1. Ru2SnP [P21]: ML-r2SCAN+rVV10 shear modulus μ 81 GPa
2. Ra2SrOsO6 [I4/m]: ML-DFT-r2SCAN shear modulus μ 40.2 GPa
3. NbVCr [Imma]: ML-DFT-r2SCAN shear modulus μ 80 GPa
4. Cs2AgFeF6 [Fm-3m]: ML-r2SCAN+U shear modulus μ 19.1 GPa
5. HfTh2Se2S2 [R3m]: ML-DFT-PBEsol shear modulus μ 29.8 GPa
6. Mg3CdSe4 [P-43m]: ML-r2SCAN+D4 shear modulus μ 16.4 GPa
7. Sc2MgZn5 [P4/mmm]: ML-DFT-r2SCAN shear modulus μ 45.6 GPa
8. LaMgIn [P-62m]: ML-DFT-r2SCAN shear modulus μ 34.3 GPa